Learned estimates of DFT results for materials that may not exist (not calculations)

ML-r²SCAN+rVV10 run on Cu(001) on KMgF3(110) (cubic perovskite structure) (remark: this method failed a lab check) finished: work of separation = 0.56 J/m²
ML-r2SCAN run on tetragonal Sn (tin) (space group No. 141), isolated Zn solute atom finished: heat of solution from its element = 0.35 eV
ML-r²SCAN+rVV10 run on cubic Ga3Se4 (space group No. 215) finished: formation energy = -0.53 eV per atom
ML-DD-RSH-CAM run on monoclinic AgVO3 (silver metavanadate) (space group No. 8), vanadium-site Si (Si_V) (remark: further charges may be stable) finished: transition level above valence band (+1/0) = 0.84 eV